The numbers that follow are not calculations or measurements: all are machine-learned estimates of what the specified method would give. Some random noise has been added.

Property: neutral-interstitial binding energy; system: one Ni atom in an interstitial position trapped by the dopant-decorated vacancy GeV in silicon; ML-estimated HSE06 value: 4.01 eV.
The short answer is that the ML-estimated HSE06 pair binding energy (neutral charge states, negative if unbound) for Mn substituting for Si directly beside B at an interstitial site in SiGe is about 3.6 eV.
As for the nearest-neighbour configuration of an interstitial Ag atom and the Re_Si substitutional defect in silicon, the pairing energy (isolated neutral defects minus neutral pair, positive if bound) with ML-estimated HSE06 comes out at about 2.8 eV.
Density functional theory with ML-estimated HSE06 puts the total cluster binding energy for the vacancy-centred SiC2V cluster in germanium (remark: all defects neutral) at about 0.22 eV.
Question: For one Mo atom in an interstitial position held at the Mg3V cluster in germanium, what is the interstitial detachment energy (cost of moving the added interstitial far from the cluster, all species neutral) in ML-estimated HSE06? Answer: 2.17 eV.
Based on ML-estimated HSE06, the defect-defect binding energy for the Fe_i defect immediately neighbouring one F atom in an interstitial position in SiGe, ordered as zinc blende (the real alloy is random) (remark: all defects neutral) is estimated at 0.81 eV.
In ML-estimated HSE06, the neutral-interstitial binding energy associated with the complex formed when an interstitial Co atom joins a vacancy whose nearest neighbours include three Ga in Ge (Fd-3m) is about 2.7 eV.
The ML-estimated HSE06 data give the defect-defect binding energy for the nearest-neighbour configuration of the Bi-on-Si substitution and F occupying one Ge site in SiGe, ordered as zinc blende (the real alloy is random) (remark: all defects neutral) as 1.7 eV.
The interstitial-to-cluster binding energy for the complex formed when the Nb_i defect joins the SeV cluster in germanium (remark: all defects neutral), according to ML-estimated HSE06, is 2.6 eV.
The ML-estimated HSE06 pair binding energy (neutral charge states, negative if unbound) for Mg on a host lattice site immediately neighbouring Cr at an interstitial site in silicon is about 2.13 eV.
Q: What is the ML-estimated HSE06 interstitial detachment energy (cost of moving the added interstitial far from the cluster, all species neutral) for the vacancy-dopant cluster SV in Si with one N atom in an interstitial position attached? A: 4.20 eV.
ML-estimated HSE06 puts the binding energy for the nearest-neighbour configuration of the Mn-on-Ge substitution and a single H interstitial in SiGe, ordered as zinc blende (the real alloy is random) (remark: all defects neutral) at about 2.25 eV.
